Estimated by a model fitted to DFT

An yttrium substitutional on calcium adjacent to an aluminum substitutional on calcium in cubic CaF2 (calcium fluoride) in Fm-3m, no. 225 was studied in surrogate HSE (remark: shallow levels aren't counted), where its transition level above valence band (+2/0) equals 8.04 eV. Within estimated HSE, Al on Hf's site next to Mo on Hf's site in monoclinic HfO2 in P21/c is found to have a binding energy (positive if they attract) (Fermi level at the host's own trapped hole's level) of -0.06 eV. Within surrogate HSE, a niobium substitutional on magnesium adjacent to a lithium substitutional on magnesium in periclase (magnesia) (remark: shallow levels aren't counted) is found to have a transition level above valence band (+1/0) of 4.11 eV. Interstitial manganese diffusion in ordered ferroelectric Hf0.5Zr0.5O2 in Pc, no. 7 (charge state +2) was studied in ML-estimated r²SCAN, where its migration barrier equals 2.44 eV. An interstitial nitrogen atom adjacent to a cadmium substitutional on zinc in zinc-blende ZnS in F-43m, no. 216 was studied in ML-predicted HSE (remark: shallow levels aren't counted), where its transition level above valence band (0/-1) equals 1.44 eV. Within surrogate HSE, a nitrogen-site vacancy adjacent to a nitrogen-site vacancy in w-aluminum nitride (remark: shallow levels aren't counted) is found to have a transition level above valence band (0/-1) of 4.56 eV. An interstitial hydrogen atom adjacent to a magnesium substitutional on carbon in 4H-silicon carbide was studied in ML-HSE, where its binding energy (positive if they attract) (Mg_C(-1) + H_i(+1) → Mg_C–H_i(0)) equals 2.19 eV. A manganese substitutional on silicon adjacent to a cadmium substitutional on silicon in β-silicon nitride was studied in ML-HSE (remark: shallow levels aren't counted), where its transition level above valence band (-2/-3) equals 3.4 eV. Within ML-predicted HSE, Mo on Zn's site next to interstitial Be in wurtzite ZnO in P63mc is found to have a binding energy (positive if they attract) (Mo_Zn(+1) + Be_i(+2) → Mo_Zn–Be_i(+3)) of -0.99 eV. A tantalum substitutional on aluminum adjacent to an indium substitutional on aluminum in rhombohedral LAO in R-3c, no. 167 was studied in ML-predicted HSE (remark: shallow levels aren't counted), where its transition level above valence band (+2/+1) equals 4.42 eV. A chlorine substitutional on phosphorus adjacent to an aluminum substitutional on indium in cubic indium(III) phosphide in F-43m, no. 216 was studied in ML-estimated HSE (remark: shallow levels aren't counted), where its transition level above valence band (+1/0) equals 1.08 eV. Within ML-predicted HSE, Br on Si's site next to interstitial C in diamond cubic Si in Fd-3m is found to have a binding energy (positive if they attract) (Br_Si(0) + C_i(0) → Br_Si–C_i(0)) of 2.1 eV. Within estimated HSE, a tantalum substitutional on indium adjacent to a phosphorus substitutional on gallium in monoclinic InGaZnO4 (IGZO) in P2/m, no. 10 (an ordered alloy) (remark: shallow levels aren't counted) is found to have a transition level above valence band (+4/+2) of 2.38 eV. W migration by the interstitial mechanism in GaAs in F-43m (zinc-blende, charge +1) was studied in estimated r²SCAN, where its migration barrier equals 1.14 eV. Within ML-r²SCAN, interstitial cobalt diffusion in bixbyite scandia in Ia-3, no. 206 (charge state 0) is found to have a migration barrier of 0.97 eV. An interstitial nickel atom adjacent to a carbon substitutional on oxygen in hexagonal lanthana in P-3m1, no. 164 was studied in ML-HSE (remark: shallow levels aren't counted), where its transition level above valence band (+2/+1) equals 2.93 eV. Ge on Sr's site next to interstitial Cr in tetragonal SrTiO3 in I4/mcm was studied in estimated HSE (remark: shallow levels aren't counted), where its transition level above valence band (+4/+3) equals 2.06 eV. Within ML-r²SCAN, diffusion of tin-site iron via tin vacancies in rutile stannic oxide in P4_2/mnm, no. 136 (charge state -5) is found to have a migration barrier of 2.08 eV. Ba on Zr's site next to Sn on Zr's site in monoclinic ZrO2 in P21/c was studied in estimated HSE (remark: shallow levels aren't counted), where its transition level above valence band (-2/-4) equals 4.59 eV. Within estimated HSE, an interstitial sodium atom adjacent to a titanium substitutional on silicon in orthorhombic Si2N2O (disilicon dinitride oxide) in Cmc2_1, no. 36 is found to have a binding energy (positive if they attract) (between neutral defects) of 2.64 eV. An arsenic-site vacancy adjacent to a gallium substitutional on arsenic in cubic boron arsenide in F-43m, no. 216 was studied in estimated HSE, where its binding energy (positive if they attract) (Fermi level at mid-gap) equals 0.99 eV. Within ML-estimated HSE, an interstitial carbon atom adjacent to a silicon-site vacancy in α-quartz silicon dioxide is found to have a binding energy (positive if they attract) (between neutral defects) of 6.48 eV. P on O's site next to W on Ga's site in β-Ga2O3 in C2/m was studied in surrogate HSE, where its binding energy (positive if they attract) (P_O(-1) + W_Ga(+1) → P_O–W_Ga(0)) equals 0.88 eV. A strontium substitutional on gallium adjacent to a carbon substitutional on nitrogen in wurtzite gallium(III) nitride was studied in ML-predicted HSE, where its binding energy (positive if they attract) (between neutral defects) equals 0.84 eV. A calcium substitutional on titanium adjacent to an aluminum substitutional on titanium in anatase (titania) was studied in estimated HSE, where its binding energy (positive if they attract) (Al_Ti(-1) + Ca_Ti(-2) → Al_Ti–Ca_Ti(-3)) equals -0.09 eV. Within surrogate HSE, C on O's site next to Se on O's site in rutile GeO2 in P42/mnm is found to have a binding energy (positive if they attract) (C_O(+4) + Se_O(0) → C_O–Se_O(+4)) of 1.25 eV. Diffusion of gallium-site barium via gallium vacancies in zinc-blende gallium(III) phosphide in F-43m, no. 216 (charge state -4) was studied in ML-predicted r²SCAN, where its migration barrier equals 2.51 eV. Au migration by the interstitial mechanism in ZnSe in F-43m (zinc-blende, charge +1) was studied in ML-r²SCAN, where its migration barrier equals 0.45 eV. A phosphorus substitutional on silicon adjacent to a lanthanum substitutional on silicon in tetragonal HfSiO4 (hafnium orthosilicate) in I4_1/amd, no. 141 was studied in ML-HSE, where its binding energy (positive if they attract) (Fermi level at the conduction band's bottom) equals -1.03 eV. Within ML-HSE, a lithium substitutional on aluminum adjacent to a potassium substitutional on aluminum in alpha-aluminum oxide is found to have a binding energy (positive if they attract) (between neutral defects) of 2.63 eV. Within ML-estimated r²SCAN, diffusion of nitrogen-site platinum via nitrogen vacancies in rock-salt zirconium mononitride in Fm-3m, no. 225 is found to have a migration barrier of 3.88 eV. Interstitial cobalt diffusion in bixbyite yttria in Ia-3, no. 206 (charge state +2) was studied in ML-r²SCAN, where its migration barrier equals 1.18 eV.